A fitted model's guesses for materials that may not exist (not simulated directly).

HfRh5In4 (space group P4/mmm) | ML-r2SCAN | unscreened plasma energy of free electrons 3.96 eV
monoclinic Zr4BiAs2Ni (space group Pm) | ML-r2SCAN | unscreened plasma energy of free electrons 2.38 eV
Sr4Ru3Zn (space group Pmm2) | ML-r2SCAN | unscreened plasma energy of free electrons 2.82 eV
LaPt2InAl (space group I4132) | ML-r2SCAN | unscreened plasma energy of free electrons 4.46 eV
orthorhombic La2RhAgZn4 (space group Amm2) | ML-r2SCAN | unscreened plasma energy of free electrons 3.69 eV
tetragonal Sr2Pd4ZnSn3 (space group P-4m2) | ML-r2SCAN | unscreened plasma energy of free electrons 4.73 eV
cubic TaCrFeH (space group F-43m) | ML-r2SCAN | unscreened plasma energy of free electrons 2.51 eV
monoclinic Cs3Tl7ZnBi6Pd5 (space group Pm) | ML-r²SCAN+rVV10 | unscreened plasma energy of free electrons 2.78 eV
Ba4Pt3 (space group R-3c) | ML-r2SCAN | unscreened plasma energy of free electrons 2.16 eV
monoclinic LuTa15Si2Ge3Ru2 (space group Pm) | ML-r2SCAN | unscreened plasma energy of free electrons 2.78 eV
hexagonal Mn2Ge (space group P63/mmc) | ML-r2SCAN | unscreened plasma energy of free electrons 3.38 eV
tetragonal AuGa8 (space group I4/mmm) | ML-r2SCAN | unscreened plasma energy of free electrons 9.55 eV
monoclinic Ca4Ag5Au2 (space group P2/m) | ML-r2SCAN | unscreened plasma energy of free electrons 4.60 eV
rhombohedral Co3Sn2Se2 (space group R-3m) | ML-r2SCAN | unscreened plasma energy of free electrons 1.71 eV
trigonal Ti2Nb4CoRh3W2 (space group P321) | ML-r2SCAN | unscreened plasma energy of free electrons 3.05 eV
hexagonal P2RhSi3 (space group P63/mmc) | ML-r2SCAN | unscreened plasma energy of free electrons 3.51 eV
tetragonal Ca5GeSi2 (space group I4/mcm) | ML-r2SCAN | unscreened plasma energy of free electrons 1.26 eV
monoclinic BaNiGe (space group C2/m) | ML-r2SCAN | unscreened plasma energy of free electrons 2.67 eV
tetragonal Mg8Zn4Ga3Sn9 (space group P4/mmm) | ML-r2SCAN | unscreened plasma energy of free electrons 6.80 eV
orthorhombic Sc2Ag (space group Pnma) | ML-r2SCAN | unscreened plasma energy of free electrons 1.79 eV
tetragonal Ni6IrMg (space group P4/m) | ML-r2SCAN | unscreened plasma energy of free electrons 4.43 eV
hexagonal Hf3S4 (space group P63/m) | ML-r²SCAN+rVV10 | unscreened plasma energy of free electrons 1.95 eV
tetragonal La6Hg2As7Pt27 (space group I4mm) | ML-r2SCAN | unscreened plasma energy of free electrons 2.71 eV
rhombohedral Lu3Mg6Ga4Cu12Si3 (space group R-3m) | ML-r2SCAN | unscreened plasma energy of free electrons 4.35 eV
cubic MnFeRuIn (space group F-43m) | ML-r2SCAN | unscreened plasma energy of free electrons 2.62 eV
BaCaMg (space group P-1) | ML-r2SCAN | unscreened plasma energy of free electrons 2.19 eV
Sr3Zn3Ga8 (space group C2/m) | ML-r2SCAN | unscreened plasma energy of free electrons 4.09 eV
orthorhombic Sc13Hf3 (space group Amm2) | ML-r2SCAN | unscreened plasma energy of free electrons 2.18 eV
hexagonal RuIr2B3 (space group P-62m) | ML-r2SCAN | unscreened plasma energy of free electrons 4.72 eV
cubic Ta2TiTeMo2 (space group F-43m) | ML-r²SCAN+rVV10 | unscreened plasma energy of free electrons 3.13 eV
orthorhombic Na3PtH4 (space group Cmcm) | ML-r2SCAN | unscreened plasma energy of free electrons 3.30 eV
tetragonal BaZn2NiIn (space group P4/mmm) | ML-r2SCAN | unscreened plasma energy of free electrons 3.44 eV